Approximate values: calculated results with some random noise added.

Approximate DFT-r2SCAN puts the energy of segregation from the germanium interior to the interface for the Si0.5Ge0.5/Ge(001) heterojunction with an interfacial Ge or Si atom replaced by In (at a coverage of 1.55 × 10¹⁴ atoms cm⁻²) (remark: the alloy is an ordered stand-in) at about -0.03 eV.
Question: For Pb substituting for Ge or Si at the Ge/Si(110) heterointerface (at a coverage of 1.59 × 10¹⁴ atoms cm⁻²), what is the energy of segregation from the silicon interior to the interface in approximate DFT-r2SCAN? Answer: 0.00 eV.
For an interfacial As_Ge or As_Si defect in the Si0.75Ge0.25/Si(110) heterostructure (at a coverage of 1.19 × 10¹⁴ atoms cm⁻²) (remark: the alloy is an ordered stand-in), the approximate DFT-HSE06 energy of segregation from the silicon interior to the interface is 0.00 eV.
Evaluating the energy of segregation from the silicon interior to the interface for the GaP/Si(001) heterojunction with Sb replacing an interfacial Si atom (at a coverage of 1.69 × 10¹⁴ atoms cm⁻²) with approximate DFT-HSE06 gives 0.1 eV.
Property: energy of segregation from the silicon interior to the interface; system: P substituting for Ge or Si at the Ge/Si(110) heterointerface (at a coverage of 0.8 × 10¹⁴ atoms cm⁻²); approximate DFT-r2SCAN value: 0.03 eV.
If approximate DFT-HSE06 is used for N replacing Sb at the interface between InAs and the GaSb(001) substrate (at a coverage of 1.33 × 10¹⁴ atoms cm⁻²), the resulting energy to transfer the dopant from the GaSb interior to the interface is about -0.4 eV.
The approximate DFT-r2SCAN result for the energy to transfer the dopant from the Si0.75Ge0.25 interior to the interface of Bi substituting for Ge or Si at the Si/Si0.75Ge0.25(001) interface (at a coverage of 1.66 × 10¹⁴ atoms cm⁻²) (remark: the alloy is an ordered stand-in) is -0.08 eV.
For the energy of segregation from the silicon interior to the interface for the Si0.5Ge0.5/Si(110) interface containing Li interstitials (at a coverage of 1.19 × 10¹⁴ atoms cm⁻²) (remark: the alloy is an ordered stand-in), the approximate DFT-HSE06 value is -0.10 eV.
We report the approximate DFT-r2SCAN energy to transfer the dopant from the In0.5Ga0.5As interior to the interface for the Te-on-As or Te-on-P substitutional defect at the interface of In0.5Ga0.5As on (001) InP (at a coverage of 1.43 × 10¹⁴ atoms cm⁻²) as about 0.13 eV.
Approximate DFT-r2SCAN puts the energy to transfer the dopant from the GaAs interior to the interface for the Te-on-As or Te-on-P substitutional defect at the interface of In0.5Ga0.5P on (001) GaAs (at a coverage of 1.56 × 10¹⁴ atoms cm⁻²) at 0.0 eV.
For a system consisting of an interfacial Be_Ge or Be_Si defect in the Si0.75Ge0.25/Si(110) heterostructure (at a coverage of 1.19 × 10¹⁴ atoms cm⁻²) (remark: the alloy is an ordered stand-in), the approximate DFT-HSE06 energy of segregation from the silicon interior to the interface is -0.2 eV.
Estimated energy to transfer the dopant from the GaAs interior to the interface for F as an interstitial at the interface of In0.25Ga0.75As on GaAs(001) (0.78×10¹⁴ per cm²) (approximate DFT-r2SCAN): -0.2 eV.
The approximate DFT-r2SCAN result for the energy to transfer the dopant from the Si0.5Ge0.5 interior to the interface of an interfacial Be_Ge or Be_Si defect in the Si0.5Ge0.5/Si(111) heterostructure (at a coverage of 0.65 × 10¹⁴ atoms cm⁻²) (remark: the alloy is an ordered stand-in) is about 0.07 eV.
For Ga_Ge or Ga_Si at the Ge/Si0.25Ge0.75(001) heterointerface (at a coverage of 1.59 × 10¹⁴ atoms cm⁻²) (remark: the alloy is an ordered stand-in), the approximate DFT-HSE06 energy of segregation from the germanium interior to the interface is about 0.08 eV.
The value we adopt for the approximate DFT-r2SCAN energy to transfer the dopant from the In0.5Ga0.5P interior to the interface of the Sc-on-Ga or Sc-on-In substitutional defect at the interface of In0.5Ga0.5P on (001) GaAs (at a coverage of 0.78 × 10¹⁴ atoms cm⁻²) is about 0.1 eV.
We report the approximate DFT-r2SCAN energy of segregation from the silicon interior to the interface for the GaP/Si(001) interface containing Na interstitials (at a coverage of 1.69 × 10¹⁴ atoms cm⁻²) as about 0.00 eV.
Question: For the Mn-on-Ga or Mn-on-In substitutional defect at the interface of In0.25Ga0.75As on (001) GaAs (at a coverage of 1.56 × 10¹⁴ atoms cm⁻²), what is the energy to transfer the dopant from the GaAs interior to the interface in approximate DFT-HSE06? Answer: -0.18 eV.
Approximate DFT-HSE06 predicts the energy of segregation from the silicon interior to the interface for an interfacial Sn_Ge or Sn_Si defect in the Si0.5Ge0.5/Si(001) heterostructure (at a coverage of 1.69 × 10¹⁴ atoms cm⁻²) (remark: the alloy is an ordered stand-in) to be -0.08 eV.
